Estimates for ideal, clean interfaces

Crystal, Theory, Remark, Work of separation [J/m²]
P63/mmc Ru(0001) on R-3m RbHoS2(10-14), surrogate r2SCAN+rVV10, this method failed a lab check: work of separation, 1.5